Formula; Space group; Method; Imaginary relative permittivity (2nk) at 633 nm
Sr2Au4GeSb3; P-4m2; ML-r²SCAN+rVV10; 14.9